* monoclinic B2WO6 [#14]: ML-r²SCAN volume per atom 11.8 A^3/atom
* tetragonal TaNiGa5 [#123]: ML-r²SCAN volume per atom 15.4 A^3/atom